# Properties predicted by machine learning for real and hypothetical materials (not first-principles results)

[ML-r²SCAN with HSE06's shift] amorphous Sb44Bi43Zr13 oxide (remark: a learned potential made the glass; this method failed a lab check): estimated Tauc band gap = 3.55 eV
[ML-r²SCAN with HSE06's shift] non-crystalline Ti–Hf–La–O (22.6 at.% Ti, 6.5 at.% Hf, 5.1 at.% La and 65.8 at.% O) (remark: a learned potential made the glass; this method failed a lab check): estimated Tauc band gap = 4.20 eV
[ML-r²SCAN with HSE06's shift] amorphous Ge20Ga30Te34Se16 (remark: a learned potential made the glass; this method failed a lab check): estimated Tauc band gap = 0.91 eV
[ML-r²SCAN with HSE06's shift] non-crystalline Te–La–Ge–Si–O (22.7 at.% Te, 6.2 at.% La, 4.1 at.% Ge, 1.4 at.% Si and 65.6 at.% O) (remark: a learned potential made the glass; this method failed a lab check): estimated Tauc band gap = 3.80 eV
[ML-r²SCAN with HSE06's shift] non-crystalline WGeAs (atomic ratio W:Ge:As = 32:36:32) (remark: a learned potential made the glass; this method failed a lab check): estimated Tauc band gap = 1.68 eV
[ML-r²SCAN with HSE06's shift] non-crystalline Si–La–Zr–O–N (17.2 at.% Si, 12.1 at.% La, 7.3 at.% Zr, 55.8 at.% O and 7.6 at.% N) (remark: a learned potential made the glass; this method failed a lab check): estimated Tauc band gap = 4.66 eV
[ML-r²SCAN with HSE06's shift] non-crystalline Te–Si–W–O (13.6 at.% Te, 13 at.% Si, 5.1 at.% W and 68.4 at.% O) (remark: a learned potential made the glass; this method failed a lab check): estimated Tauc band gap = 3.81 eV
[ML-r²SCAN with HSE06's shift] non-crystalline Si–Ta–B–O–N (23.1 at.% Si, 8.4 at.% Ta, 3.5 at.% B, 50 at.% O and 14.9 at.% N) (remark: a learned potential made the glass; this method failed a lab check): estimated Tauc band gap = 4.08 eV
[ML-r²SCAN with HSE06's shift] non-crystalline Zr–Ba–O–N (34.7 at.% Zr, 4.7 at.% Ba, 33.3 at.% O and 27.2 at.% N) (remark: a learned potential made the glass; this method failed a lab check): estimated Tauc band gap = 3.07 eV
[ML-r²SCAN with HSE06's shift] non-crystalline Hf–Al–Zr–O (27 at.% Hf, 4.8 at.% Al, 2.4 at.% Zr and 65.9 at.% O) (remark: a learned potential made the glass; this method failed a lab check): estimated Tauc band gap = 5.46 eV
[ML-r²SCAN with HSE06's shift] non-crystalline AsSbS (atomic ratio As:Sb:S = 26:37:37) (remark: a learned potential made the glass; this method failed a lab check): estimated Tauc band gap = 0.93 eV
[ML-r²SCAN with HSE06's shift] non-crystalline Si–Y–Ca–O (26 at.% Si, 7.4 at.% Y, 1.8 at.% Ca and 64.9 at.% O) (remark: a learned potential made the glass; this method failed a lab check): estimated Tauc band gap = 6.63 eV
[ML-r²SCAN with HSE06's shift] non-crystalline GaGeTe (atomic ratio Ga:Ge:Te = 19:14:67) (remark: a learned potential made the glass; this method failed a lab check): estimated Tauc band gap = 0.66 eV
[ML-r²SCAN with HSE06's shift] non-crystalline Si–Ti–O–N (29.3 at.% Si, 6 at.% Ti, 53.1 at.% O and 11.7 at.% N) (remark: a learned potential made the glass; this method failed a lab check): estimated Tauc band gap = 4.00 eV
[ML-r²SCAN with HSE06's shift] amorphous Ge37Mg36Si19Na8 oxide (remark: a learned potential made the glass; this method failed a lab check): estimated Tauc band gap = 4.56 eV
[ML-r²SCAN with HSE06's shift] non-crystalline Ge4Te3S3 (remark: a learned potential made the glass; this method failed a lab check): estimated Tauc band gap = 0.76 eV